Rough figures, taken from calculations and perturbed at random

The Be_Si-N_C complex in 4H-SiC was studied in approximate HSE06, where its E_B (neutral) equals 4.46 eV.
Si on Ga's site next to Zn on Ga's site in InGaZnO4 [P2/m] (an ordered alloy) was studied in approximate HSE06, where its binding energy of the neutral pair equals 2.97 eV.
Within approximate HSE06, the Sc_Hf-Ta_Hf pair in polar orthorhombic HfO2 (remark: the host may rearrange around Sc_Hf(+1)) is found to have a binding energy for E_F pinned at the host's own trapped hole's level of -0.21 eV.
Within approximate HSE06, C on O's site next to Mg on Si's site in α-quartz SiO2 (remark: C_O–Mg_Si(+1) may not be converged) is found to have a binding energy (positive if they attract) (C_O(+2) + Mg_Si(-1) → C_O–Mg_Si(+1)) of 7.8 eV.